Machine-learning estimates, not calculations

monoclinic HfO2 [P21/c], La_Hf-Si_O complex
functional: estimated HSE06
binding energy of the pair in charge state -3: -0.28 eV

wurtzite GaN [P63mc], S at a site normally held by N and Ag on the Ga sublattice side by side
functional: ML-predicted HSE06
binding energy at E_F = mid-gap: 1.41 eV

wurtzite AlN, S-on-N substitution as a nearest neighbour of Y occupying one Al site
functional: ML-estimated HSE06
neutral-state association energy: 0.17 eV

beta-Ga2O3 [C2/m], Na_Ga-Sn_Ga pair
functional: ML-estimated HSE06
binding energy for Na_Ga(-1) + Sn_Ga(+1) → Na_Ga–Sn_Ga(0): 0.52 eV

4H-SiC, complex of a cobalt interstitial and a lithium interstitial
functional: ML-predicted HSE06
complex binding energy for total charge 0: 1.24 eV